These calculated values have been blurred a little, so none is exact

approximate HSE06 gives Ga on Si's site next to N on C's site in 4H-SiC (P63mc) a binding energy evaluated at mid-gap of 0.92 eV.
approximate HSE06 predicts that In in place of one Hf atom next to Ta at a Hf site in baddeleyite-type HfO2 has a binding energy (positive if they attract) (In_Hf(-1) + Ta_Hf(+1) → In_Hf–Ta_Hf(0)) of 0.26 eV.
approximate HSE06 predicts that N on O's site next to Zn on Al's site in α-Al2O3 has an energy gain upon N_O(+2) + Zn_Al(0) → N_O–Zn_Al(+2) of 2.26 eV.